ML-DFT-r2SCAN gives tetragonal CrNi15Zn4 (P4/mmm) a bulk modulus of 195 GPa. ML-DFT-r2SCAN gives rhombohedral Ta3V6TeO24 (R3) a bulk modulus of 38 GPa. ML-DFT-r2SCAN predicts that tetragonal Mg3Pt2Ag (P4/mmm) has a bulk modulus of 105 GPa. ML-DFT-r2SCAN gives rhombohedral Mn6Zn2CoGe7Se16 (R-3m) a bulk modulus of 63 GPa. ML-r2SCAN+U predicts that triclinic ScMnIn2O2 (P1) has a bulk modulus of 66 GPa. ML-r2SCAN+rVV10 gives rhombohedral MnZrNi2Sn2 (R3m) a bulk modulus of 123 GPa. ML-DFT-r2SCAN predicts that monoclinic Hf4Te (P2/c) has a bulk modulus of 97 GPa. ML-r2SCAN+rVV10 gives Bi3Sb2S2 (R-3m) a bulk modulus of 36 GPa.